Neural-network predictions:

ML-DFT-r2SCAN gives Al4Zn6Ge4Mo3Se3O35 (Pc, monoclinic) an electronic permittivity of 3.8. ML-r²SCAN with HSE06 band edges predicts that a vacant germanium site (VGe) in BaSi2-type SrGe2 (remark: further charges may be stable) has a transition level above valence band (+1/0) of 0.3 eV. ML-r²SCAN+rVV10 gives amorphous titanium-iron-hydrogen (82 at.% Ti, 9 at.% Fe and 9 at.% H, mass density 1.861 g cm⁻³) (remark: a learned potential made the glass) a Young's modulus of 88 GPa. ML-DFT-r2SCAN gives a (0001)-oriented PrGa2Si2 surface (P-3m1, trigonal) a work function of 4.5 eV.